Rough figures, taken from calculations and perturbed at random

With approximate HSE06, we obtain for Ga at a site normally held by Zr paired with Cl on the O sublattice at nearest-neighbour distance in monoclinic ZrO2 a transition level for 0/-2 relative to the VBM of 4.99 eV.
Calculations on a nearest-neighbor pair of La on the Al site and C at an Al site in alpha-Al2O3 with approximate HSE06 (remark: C_Al–La_Al(+3) may not be converged; the host may rearrange around C_Al–La_Al(+3)) yield a binding energy (attraction positive) for C_Al(+2) + La_Al(+1) → C_Al–La_Al(+3) of 0.09 eV.
With approximate HSE06, we obtain for the F_O-S_O pair in monoclinic HfO2 (remark: F_O–S_O(+7) is lower with its parts further apart; F_O–S_O(+7) may not be converged; the host may rearrange around S_O(+6); S_O(+6) may not be converged; a level of F_O–S_O may be missing) a pair binding energy at total charge +7 of -1.07 eV.
With approximate HSE06, we obtain for substitutional Mg on the Si site in the first coordination shell of one As atom in place of a host Si atom in α-quartz SiO2 (remark: the host may rearrange around As_Si–Mg_Si(+1); the host may rearrange around Mg_Si(0)) a binding energy of the +1 complex of 1.33 eV.
Calculations on a nearest-neighbor pair of substitutional In on the Ga sublattice and Be replacing a Ga atom in hexagonal GaN with approximate HSE06 yield a thermodynamic 0/-1 level above the valence band of 0.84 eV.
With approximate r2SCAN, we obtain for vacancy-mediated nitrogen diffusion in ZnO (P63mc) (wurtzite, on O's site, paired with a vacancy of O, charge +1) an energy barrier for diffusion (excluding formation) (within the (0 0 1) plane) of 1.64 eV.
With approximate HSE06, we obtain for Na interstitial carrying total charge +1 in SiC (4H) a migration barrier (within the (0 0 1) plane) of 2.9 eV.
Calculations on the Al_Zr-Ti_Hf pair in HfZrO4 (Pc) (an ordered alloy) with approximate HSE06 yield a pair binding energy at total charge -1 of 0.48 eV.
With approximate HSE06, we obtain for Ga at a site normally held by Al next to substitutional Ca on the Al site in wurtzite AlN (P63mc) a binding energy (positive if they attract) (Ca_Al(0) + Ga_Al(0) → Ca_Al–Ga_Al(0)) of -0.05 eV.
With approximate HSE06, we obtain for interstitial Co in charge state +1 in β-Ga2O3 (unpaired electrons: 2) a migration barrier (along [0 1 0]) of 0.16 eV.
Calculations on W substituting Ge and migrating via a Ge vacancy in charge state -2 in GeO2 (rutile) with approximate HSE06 yield a diffusion barrier (along [0 0 1]) of 4.81 eV.
Calculations on carbon substituting for arsenic paired with a V_As vacancy in zinc-blende AlAs (F-43m) with approximate HSE06 yield a +2/0 ionization level above the VBM of 0.1 eV.